compound	space group	system	method	remark	result
Cu₂CdGeTe₂Se₂	C2	In substitutional on Cd	ML-r²SCAN+rVV10 with HSE06 band edges	further charges may be stable	transition level above valence band (0/-1) 0.91 eV
RbBe₂CrF₈	R3̄	-	ML-r²SCAN+U	-	bulk modulus 30.3 GPa
AgO₅	Cmcm	(130) surface	ML-RPBE	-	adsorption energy of OOH by RPBE 4.49 eV
ordered Sr₀.₅Ca₀.₅Ga₂O₄	Cc	(010) surface	ML-r²SCAN	-	ionization potential 6.00 eV
Cu₃VTe₄ (copper vanadium telluride)	P4̄3m	W substitutional on vanadium	ML-DD-RSH-CAM	further charges may be stable	transition level above valence band (+1/0) 0.79 eV
W–Sb–S glass (17 at.% W, 25 at.% Sb and 58 at.% S)	-	-	ML-r²SCAN+rVV10	a learned potential made the glass	Young's modulus 27.8 GPa
amorphous Sb24Te41As35	-	-	ML-r²SCAN+rVV10	a learned potential made the glass	density 5.62 g/cm³
B2 PrMg(110)/tetragonal CaMoO₄(001) stack	-	-	ML-r²SCAN+rVV10	this method failed a lab check	work of separation 1.71 J/m²
Fe₃CoPd	Cmmm	(100) surface	ML-r²SCAN	-	surface energy 2.14 J/m2
junction between AlAsSb (Sb fraction 0.375) and In₀.₅₆₂₅Ga₀.₄₃₇₅As₀.₁₂₅P₀.₅₆₂₅Sb₀.₃₁₂₅ on InP(110)	-	-	ML-HSE06 + spin-orbit coupling	this method failed a lab check	electron barrier from the first layer into the second -0.46 eV
BeCdSi2As4	I-4	(100) surface, from the bulk band edges	ML-HSE	-	ionization potential 5.33 eV
interface between crystalline Hf₃ZrN₄ and a-HfSiO₄	-	-	ML-r²SCAN	a learned potential made the glass; this method failed a lab check	effective work function 4.77 eV
Lu/Si(110) interface, with Mg segregated at the interface	-	-	ML-r²SCAN	-	interface energy -1.41 J/m²
Ba₂Fe₂Cu₃TeO₁₀	I4/m	-	ML-HSE	-	electronic permittivity 5.12
Ti3GaC	Cmcm	(130) surface	ML-r²SCAN	-	adsorption energy of F by r2SCAN -2.68 eV
Ti5N6	P63/mcm	-	ML-r²SCAN	-	resistivity at 300 K 102 μΩ cm